ML-r2SCAN+rVV10 gives C22H12Br2N2O2 [Cmmm] a predicted band-gap energy of 2.37 eV.

ML-DFT-r2SCAN predicts that hexagonal BeNi₃Nb₂ (101̄0) [P6₃/mmc] has a surface energy of 2.62 J/m2.

ML-DFT-r2SCAN gives monoclinic AuPtTi₃C₂ [C2] a predicted band-gap energy of 0.00 eV.

ML-DFT-r2SCAN gives orthorhombic CuNaFr₂F₆ [C222₁] a CBM effective mass of 23.4 m_0.

ML-DFT-r2SCAN gives NiSr3O4 [I-42m] a high-frequency dielectric constant ε∞ (r2SCAN) of 4.06.

ML-r2SCAN+rVV10 predicts that bilayer ZrNI (remark: this method failed a lab check) has a separation energy per unit area of 0.261 J/m2.

ML-DFT-HSE06 gives tetragonal Al₂CuSe₄ [I4̄2m] a predicted band-gap energy of 0.00 eV.

ML-r2SCAN with HSE06's shift predicts that melt-quenched amorphous Ga₆Ge₁₇Te₇₇ (at.%) (remark: a learned potential made the glass; this method failed a lab check) has a predicted optical band gap Eg from the Tauc plot of 0.62 eV.

ML-DFT-r2SCAN predicts that rhombohedral TlAsO₂ (0001) [R3̄m] (from the bulk band edges) has an ionisation energy of 4.91 eV.

ML-DFT-r2SCAN predicts that orthorhombic CoZn₃Te₄ (010) [Pmc2₁] has an ionisation energy of 5.22 eV.

ML-r2SCAN with HSE06 band edges predicts that P vacancy in ZnIn2SnP4 [Pmn21] (remark: further charges may be stable) has an ε(0/-1) − Ev of 0.99 eV.

ML-r2SCAN+rVV10 gives the 1L-GaTe/Sb(0001) interface a work per unit area to rigidly separate the interface of 0.21 J/m2.

ML-DFT-r2SCAN gives CaAs10 [Cmc21] a high-frequency relative permittivity of 11.1.

ML-DFT-r2SCAN gives cubic ZnGd₂O₄ (100) [Fd3̄m] a surface energy of 0.88 J/m2.

ML-r2SCAN+rVV10 gives a film of rhombohedral Pt₃Te₄(0001) on cubic AlP(111)A, coincidence cell 2 (remark: this method failed a lab check) a work of separation per unit area of 0.71 J/m2.

ML-r2SCAN+rVV10 with HSE06 band edges gives antisite selenium on the magnesium sublattice in rhombohedral ZrMgSe₃ [R3c] (under the most favorable growth conditions for the defect) (remark: further charges may be stable) a formation energy (EF = Eg/2) of 1.41 eV.